Estimated by a model fitted to DFT

| Formula | Method | Remark | Work of separation [J/m²] |
|---|---|---|---|
| LaSF(001) with a FePt(001) overlayer | ML-r2SCAN+rVV10 | this method failed a lab check: work of separation | 2.03 |
| Cr(110) coating on MnP-type NiSi(011) | ML-r2SCAN+rVV10 | this method has passed no lab check, and failed one on pairs that react | 3.79 |
| Fm-3m TaC(100) on Fm-3m Co2MnGa(100) | ML-r2SCAN+rVV10 | - | 3.34 |
| GaSb(100) with a FeNi3(111) overlayer | ML-r2SCAN+rVV10 | this method failed a lab check: work of separation | 2.3 |
| IrGe(101) with a NdGa2(0001) overlayer | ML-r2SCAN+rVV10 | - | 3.32 |
| Pt2Si3(0001) with a hexagonal La(0001) overlayer | ML-r2SCAN+rVV10 | - | 3.4 |
| cubic ZnS(100) with a ScAs(100) overlayer | ML-r2SCAN+rVV10 | this method failed a lab check: work of separation | 1.2 |
| Pm-3m LaCd(110) on P63/mmc AgCoO2(10-10) | ML-r2SCAN+rVV10 | this method failed a lab check: work of separation | 2.68 |